ML-r2SCAN+rVV10 with HSE06 band edges gives Fe on Mg's site in Y2MgSe4 (Fd-3m) (remark: further charges may be stable) a transition level above valence band (+1/0) of 0.75 eV. ML-r2SCAN with HSE06 band edges predicts that Zr on Y's site in YCuOSe (P4/nmm) (remark: further charges may be stable) has a transition level above valence band (+1/0) of 1.81 eV. ML-r2SCAN with HSE06 band edges predicts that a Fe_{Zn} center in MgZn3S4 (#121) (remark: further charges may be stable) has a transition level above valence band (+1/0) of 1.09 eV. ML-HSE06 gives a V_{N} center in Sr4CoSi2N6 (#107) (remark: further charges may be stable) a transition level above valence band (+1/0) of 1.96 eV. ML-HSE06 predicts that Ho on Zn's site in ZnGaON (Pca21) (remark: further charges may be stable; 4f levels left out) has a transition level above valence band (+1/0) of 2.67 eV. ML-r2SCAN+rVV10 with HSE06 band edges gives an As_{Se} center in Na2Se (#225) (remark: further charges may be stable) a transition level above valence band (+1/0) of 0.60 eV. ML-r2SCAN with HSE06 band edges gives a H_{i} center in MgTi2O5 (#63) (remark: further charges may be stable) a transition level above valence band (+1/0) of 3.93 eV. ML-r2SCAN with HSE06 band edges predicts that Nb on Zr's site in Zn2Zr3O8 (P63mc) (remark: further charges may be stable) has a transition level above valence band (+1/0) of 3.87 eV.